Surrogate-model predictions

{"formula": "monoclinic HfO2", "sg": "P21/c", "case": "Ca on Hf's site next to Si on O's site", "xc": "ML-estimated HSE06", "Eb for (Ca_Hf-Si_O) (q = -4) formed from Ca_Hf (q = -2) + Si_O (q = -2) (positive if bound) [eV]": -0.94}
{"formula": "rutile stannic oxide", "sg": "P42/mnm, No. 136", "case": "Sb_Sn–C_O center", "xc": "ML-predicted HSE06", "Eb for (C_O-Sb_Sn) (q = +3) formed from C_O (q = +2) + Sb_Sn (q = +1) (positive if bound) [eV]": -0.41}
{"formula": "alpha-quartz germanium oxide", "case": "Zn_Ge–Ti_Ge center", "xc": "ML-predicted HSE06", "Eb for (Ti_Ge-Zn_Ge) (q = -2) formed from Ti_Ge (q = 0) + Zn_Ge (q = -2) (positive if bound) [eV]": 0.18}
{"formula": "zinc-blende gallium(III) arsenide", "case": "Zr_Ga–Be_Ga center", "xc": "ML-estimated HSE06", "Eb for neutral pair from neutral constituents (positive if bound) [eV]": 1.66}
{"formula": "diamond cubic elemental silicon", "sg": "Fd-3m, No. 227", "case": "Co_i–Bi_Si center", "xc": "ML-predicted HSE06", "Eb for (Bi_Si-Co_i) (q = +2) formed from Bi_Si (q = +1) + Co_i (q = +1) (positive if bound) [eV]": -0.42}
{"formula": "cubic gallium(III) antimonide", "case": "Li_Ga–F_Sb center", "xc": "estimated HSE06", "Eb for (F_Sb-Li_Ga) (q = 0) formed from F_Sb (q = +2) + Li_Ga (q = -2) (positive if bound) [eV]": 1.81}
{"formula": "monoclinic ZrO2", "sg": "P21/c", "case": "Mg on Zr's site next to interstitial Cl", "xc": "ML-estimated HSE06", "Eb for neutral pair from neutral constituents (positive if bound) [eV]": 2.29}
{"formula": "α-quartz silicon dioxide", "case": "Hf_Si–B_Si center", "xc": "ML-HSE06", "Eb for neutral pair from neutral constituents (positive if bound) [eV]": 0.52}